According to ML-r2SCAN, Sr₂As₆O₁₁ (space group P1) has a strongest infrared line of 592 cm-1.
According to ML-r2SCAN+rVV10, Ba₂CeN₂ (space group P2/m) has a largest atomic moment of 0.178 μB.
At the ML-r2SCAN level, Ba₈MgPdPt₂ (space group P2/m) shows a cohesive energy of 3.24 eV/atom.
At the ML-r2SCAN level, ordered CuIrSe₀.₅S₁.₅ (space group P1) (for T = 300 K) shows a median free path (heat carriers) of 108 nm.
According to ML-r2SCAN, Zr3Mn3Al3CuNi12 (space group P-3m1) has a largest spin moment within a sphere of 3.62 μB.
At the ML-r2SCAN with HSE06 band edges level, O on P's site in PtSi3P2 (space group P1) (in the growth that favours it most) (remark: further charges may be stable) shows a formation energy with Fermi level at valence band top (charge 0) of 2.52 eV.
At the ML-r2SCAN level, ordered BeTe₀.₅S₀.₅ (space group I4̄2d) shows a largest longitudinal d of 2.3 pC/N.
At the ML-r2SCAN+rVV10 level, Cu₃Te₂Se (space group Imm2) shows a density of 6.41 g/cm³.